crystal, space group, case, method, remark, result
Sb(0001) on LiYF4(101) (scheelite structure), -, -, ML-r2SCAN+rVV10, this method failed a lab check, work of separation 0.19 J m-2
Ca3Mg4Al9PAu3, R-3, -, ML-HSE06 hybrid DFT, -, predicted band gap 0.00 eV
"Al0.5In0.5P/AlSb heterostructure, (001) orientation, at the in-plane lattice constant of InP", -, -, ML-HSE06 with spin–orbit coupling, this method failed a lab check, band offset VBM(first layer) − VBM(second layer) -1.01 eV
Al3GdO6, C2/m, -, ML-r2SCAN+U, -, static relative permittivity 10.4
Nb2Ba2TeO10, Pbca, "vacancy-mediated Ba self-diffusion, ion charge: 2, path: the easiest", ML-HSE06 on a learned potential's paths, -, migration barrier 1.39 eV
InNiSc (111), Pmma, -, ML-r2SCAN meta-GGA, -, work function 3.79 eV
GaS2 (100), Pa-3, -, ML-r2SCAN meta-GGA, -, γ_surf 0.09 J m-2
Ag4Ga4In3Sr3, P4/nmm, -, ML-r2SCAN meta-GGA, -, E_form -0.37 eV atom⁻¹
PdTl2F4, P21/c, -, ML-r2SCAN meta-GGA, -, static relative permittivity 12.8
CH3NH3F (11-20), R3m, from the bulk band edges, ML-r2SCAN+rVV10, -, ionization potential (IP) 7.23 eV
K4Ba2CdIn5P7, Pnma, -, ML-HSE06 hybrid DFT, -, electronic contribution to the dielectric constant 7.81
monolayer α-In2Se3 (tetrahedral In down)/Ag(111) interface, -, -, ML-r2SCAN+rVV10 with HSE06 band edges, this method failed a lab check, φBn 0.17 eV
Ni2BaSb2, I4/mmm, -, ML-r2SCAN meta-GGA, -, Drude plasma frequency 4.32 eV
"In0.625Al0.125Ga0.25As0.125P0.875/In0.6875Al0.1875Ga0.125As0.5P0.5 heterostructure, (001) orientation, at the in-plane lattice constant of InP", -, -, ML-HSE06 with spin–orbit coupling, this method failed a lab check, band offset CBM(second layer) − CBM(first layer) -0.13 eV
GaPaO4, P-421m, (110) surface, ML-r2SCAN+rVV10, -, ionization potential (IP) 7.15 eV
"Y0.5La0.5ScO3/LaGaO3 heterostructure, (001) orientation, at the in-plane lattice constant of SrTiO3", -, -, an ML model of a dielectric-dependent hybrid with spin–orbit coupling, this method failed a lab check, band offset VBM(first layer) − VBM(second layer) 0.10 eV